# Output of a DFT surrogate

amorphous Zr67P11Y22 was studied in ML-r2SCAN meta-GGA (remark: a learned potential made the glass), where its formation energy equals -0.2 eV/atom.